Calculated results with some random noise added

[approximate HSE] 4H-SiC, nitrogen–oxygen complex (N_i–O_C) (remark: O_C–N_i(+1) can rearrange into a lower defect; O_C–N_i(0) can rearrange into a lower defect; O_C–N_i can rearrange into a lower defect): (+/0) thermodynamic transition level above the valence band edge = 1.96 eV
[approximate HSE] α-Al2O3, hydrogen–fluorine complex (H_i–F_O) (remark: a lower state of F_O–H_i(+3) may be missing): (3+/2+) thermodynamic transition level above the valence band edge = 0.31 eV